Estimated by a model fitted to DFT

At the ML-predicted r2SCAN+rVV10 level, a Ru(0001)/TaB2(0001) junction shows a work of separation of 5.89 J m⁻².
According to ML-predicted r2SCAN+rVV10, a Ti3O(0001)/AgCoO2(0001) junction (remark: this method failed a lab check: work of separation) has a work of separation of 2.99 J m⁻².
According to ML-predicted r2SCAN+rVV10, corundum-structured In2O3(11−20) covered by CuZn(110) (remark: this method failed a lab check: a work of adhesion's change between two substrates) has a work of separation of 1.3 J m⁻².
According to ML-predicted r2SCAN+rVV10, a ScPd3(110)/Tm(10-10) junction has a work of separation of 4.02 J m⁻².